Estimates, from a fitted model

# ML-estimated static dielectric constant; ML-estimated room-temperature thermal conductivity [W/(m K)]; ML-estimated Debye temperature [K]
Cs6SBr4 = 6.7 0.50 124
Lu2MgMnS6 (lutetium magnesium manganese sulfide) = 14.1 1.69 286
Sr0.05Ca0.95FeO2 (strontium calcium iron oxide) = 16.2 3.81 429
MgFe2Si2O8 = 10.5 4.95 656
Y2Al3Se5 (yttrium aluminum selenide) = 13.5 3.36 241
AgZnVO4 (silver zinc vanadium oxide) = 9.6 1.20 314
Ba5Nb2V2O15 (barium niobium vanadium oxide) (P-3m1) = 20.7 1.33 349
La4SiO8 = 17.6 2.42 391
CeTiTaS6 (cerium titanium tantalum sulfide) = 41.7 1.47 271
GaBr2 (gallium bromide) = 6.6 2.10 130